Surrogate-model predictions

Pm3̄m LaMg(110)/P6/mmm ScB₂(101̄1) junction | surrogate r2SCAN+rVV10 | work of separation: 2.3 J/m²
Pnma PtSi(011)/P6₃/m Nb₃S₄(112̄0) junction | surrogate r2SCAN+rVV10 | work of separation: 1.19 J/m²
P6₂22 NbGe₂(101̄0)/I4̄2d CuGaTe₂(110) junction | surrogate r2SCAN+rVV10 (remark: this method failed a lab check: work of separation) | work of separation: 1.31 J/m²
Pbam PbZrO3(001) on I4/m Ba2CaWO6(001) | surrogate r2SCAN+rVV10 | work of separation: 2.72 J/m²
Pnma SrRuO₃(010)/P6/mmm FeSn(101̄0) junction | surrogate r2SCAN+rVV10 | work of separation: 2.14 J/m²
Pm-3m TiRe(111) on P63/mmc WS2(0001) | surrogate r2SCAN+rVV10 (remark: this method failed a lab check: work of separation) | work of separation: 1.55 J/m²
La(111) on TiSi(110) (FeB structure) | surrogate r2SCAN+rVV10 (remark: this method has passed no lab check, and failed one on pairs that react) | work of separation: 2.38 J/m²
F4̄3m SiC(100)/P3m1 CuScS₂(112̄0) junction | surrogate r2SCAN+rVV10 | work of separation: 2.8 J/m²
P6/mmm YB₂(101̄1)/Pnma PtSi(100) junction | surrogate r2SCAN+rVV10 | work of separation: 2.98 J/m²
Pnma PtGe(001) on Cmcm ZrGe2(021) | surrogate r2SCAN+rVV10 | work of separation: 2.07 J/m²
Cmcm SrSn(010)/Fm3̄m Ir(100) junction | surrogate r2SCAN+rVV10 | work of separation: 2.69 J/m²
Im3̄m Fe(100)/Pm3̄m HoTl(111) junction | surrogate r2SCAN+rVV10 | work of separation: 2.83 J/m²
Pm3̄m Ti₃InN(100)/Pca2₁ PtGeSe(100) junction | surrogate r2SCAN+rVV10 (remark: this method failed a lab check: work of separation) | work of separation: 2.62 J/m²
R3m InSe(0001)/Fm3̄m Li₂Te(111) junction | surrogate r2SCAN+rVV10 | work of separation: 0.24 J/m²
Im3̄m Cr(110)/P4₂/mnm TaO₂(100) junction | surrogate r2SCAN+rVV10 | work of separation: 2.53 J/m²
Pa3̄ PdSb₂(110)/I4̄ Ni₃P(100) junction | surrogate r2SCAN+rVV10 | work of separation: 2.34 J/m²
P213 PdGa(110) on Pm-3m YB6(110) | surrogate r2SCAN+rVV10 | work of separation: 2.29 J/m²
P6̄m2 MoP(101̄0)/Pa3̄ MgTe₂(100) junction | surrogate r2SCAN+rVV10 (remark: this method failed a lab check: work of separation) | work of separation: 0.83 J/m²
Pm3̄m FeRh(100)/P6₃/mmc AuSn(101̄0) junction | surrogate r2SCAN+rVV10 | work of separation: 2.65 J/m²
P2₁3 PdGa(111)/P4₂/mnm Ti₂N(110) junction | surrogate r2SCAN+rVV10 | work of separation: 4.23 J/m²
I4₁md NbP(001)/P2₁/m Zn₃Mo₂O₉(001) junction | surrogate r2SCAN+rVV10 (remark: this method failed a lab check: work of separation) | work of separation: 2.53 J/m²
P6₃/mmc Er(0001)/P2₁/c MoO₂(010) junction | surrogate r2SCAN+rVV10 | work of separation: 3.87 J/m²
Pnma CoB(001)/Pnma Ni₂Ge(001) junction | surrogate r2SCAN+rVV10 | work of separation: 4.43 J/m²
P4₂/nmc HfO₂(100)/P4₂/nmc ZrO₂(100) junction | surrogate r2SCAN+rVV10 | work of separation: 3.61 J/m²
4H SiC(11-20) on R-3 BaSnF6(10-10) | surrogate r2SCAN+rVV10 | work of separation: 2.08 J/m²
Pnnm PtGe2(101) on P21/m ZrSe3(001) | surrogate r2SCAN+rVV10 (remark: this method failed a lab check: work of separation) | work of separation: 0.59 J/m²
R3̄m Ti₈C₅(0001)/Fd3̄m Ti₂C(111) junction | surrogate r2SCAN+rVV10 | work of separation: 6.51 J/m²
P3̄m1 PdTe₂(0001)/I4/mmm Ba₂ZrO₄(001) junction | surrogate r2SCAN+rVV10 (remark: this method failed a lab check: work of separation) | work of separation: 0.46 J/m²
P4/mmm SrNb₄O₆(001)/C2/c Li₃TaO₄(001) junction | surrogate r2SCAN+rVV10 (remark: this method failed a lab check: work of separation) | work of separation: 1.86 J/m²
Be(0001)–Al-terminated AlB₂(0001) (aluminium diboride structure) interface | surrogate r2SCAN+rVV10 (remark: this method has passed no lab check, and failed one on pairs that react) | work of separation: 2.42 J/m²
Pnnm Zr₂Se(110)/Cmcm Fe₃Al₂Si₄(010) junction | surrogate r2SCAN+rVV10 | work of separation: 3.47 J/m²
P4/mmm MnPt(110)/Pm3̄m YMg(100) junction | surrogate r2SCAN+rVV10 | work of separation: 3.35 J/m²